Surrogate-model predictions for real and hypothetical materials (not first-principles results).

Task: estimate the ML-HSE06 + spin-orbit coupling result for the GaAsSb (Sb content 68.75%)/InAlP (In content 25%) heterojunction, (001) orientation, at the in-plane lattice constant of GaAs (remark: this method failed a lab check).
Answer: conduction-band edge of In0.25Al0.75P above that of GaAs0.3125Sb0.6875 -0.3 eV

Task: estimate the ML-DFT-r2SCAN result for the (1-11) facet of CaAu2Sc2YO6 (P-1, triclinic).
Answer: γ_surf 0.9 J m-2

Task: estimate the ML-DFT-r2SCAN result for EuInSi2Rh (Imma, orthorhombic).
Answer: heat of formation -0.7 eV atom⁻¹

Task: estimate the ML-DFT-HSE06 result for Ag vacancy in AgCdSbSe3 (Cm) (remark: further charges may be stable).
Answer: (−/0) defect level above the top of the valence band 0.0 eV

Task: estimate the ML-r²SCAN with HSE06 band edges result for a C antisite on the N site in BeCN2 (Pna2_1, orthorhombic) (optimal growth conditions for forming the defect) (remark: further charges may be stable).
Answer: ΔHf (EF = E_VBM + Eg/2) 1.4 eV

Task: estimate the ML-DFT-r2SCAN result for Pd3InBi2 (Cmcm, orthorhombic).
Answer: heat of formation -0.4 eV atom⁻¹

Q: What does ML-r²SCAN with hybrid band edges give for a single-layer WSe2 channel with an a-Lu0.7Al0.3O0.91N0.39 dielectric (remark: a learned potential made the glass; this method failed a lab check)?
A: The conduction-band edge of Lu0.7Al0.3O0.91N0.39 above that of WSe2 is 2.1 eV.

Q: What does ML-DFT-r2SCAN give for a largely disordered RuSc gate electrode on a-HfO2, with 7 interfacial O atoms per nm² (remark: a learned potential made the glass; this method failed a lab check)?
A: The EWF is 3.7 eV.

Q: What does ML-r²SCAN+rVV10 give for 2L-HfTiS4 (remark: this method failed a lab check)?
A: The reversible work of separation per unit interface area is 0.29 J m-2.

Task: estimate the ML-r²SCAN and r²SCAN+rVV10 result for La2MgSiN4 (P2_1, monoclinic).
Answer: total (electronic + ionic) dielectric constant 24

Q: What does ML-r²SCAN with HSE06 band edges give for a Mg antisite on the K site in K3NaMg2Si2O8 (Pc, monoclinic) (optimal growth conditions for forming the defect) (remark: further charges may be stable)?
A: The ΔHf (EF = E_VBM + Eg/2) is 0.5 eV.

Q: What does ML-DFT-r2SCAN give for the (021) facet of HfTa4B6 (Cmmm, orthorhombic)?
A: The E_vac − EF is 4.3 eV.